Approximate values from a learned model:

Sc4TaInGe10C2 (P-31m) by ML-r²SCAN → plasma frequency 3.64 eV
ErAs/In2AsP(001) by ML-r²SCAN → interface energy per unit area 0.60 J m-2
interface between Pb(001) and brookite-structured TiO2(001) by ML-r2SCAN+rVV10 (remark: this method failed a lab check) → ideal work of separation 0.44 J m-2
GeSb2Te4(0001)/SiO2(101) (P4_12_12) stack by ML-r2SCAN+rVV10 with HSE06 band edges → valence band offset of GeSb2Te4 with respect to SiO2 4.24 eV
Ca3WO6(001) covered by VRh3(100) by ML-r2SCAN+rVV10 (remark: this method failed a lab check) → ideal work of separation 2.35 J m-2
LaSc0.5In0.5O3/Sr0.5Pb0.5HfO3 heterojunction, (001) orientation, at the in-plane lattice constant of PbTiO3 by an ML model of a dielectric-dependent hybrid+SOC (remark: this method failed a lab check) → valence band offset of LaSc0.5In0.5O3 with respect to Sr0.5Pb0.5HfO3 -0.74 eV
NaHoS2(10-14)/BaSiO3(001) stack by ML-r2SCAN+rVV10 with HSE06 band edges (remark: 4f levels left out) → valence band offset of NaHoS2 with respect to BaSiO3 2.23 eV
MgHfPd3 (Pmn21) by ML-r²SCAN → plasma frequency 3.83 eV